1. Al₃Fe₉W₄O₂₄ [P4bm]: ML-r²SCAN+U shear modulus 69 GPa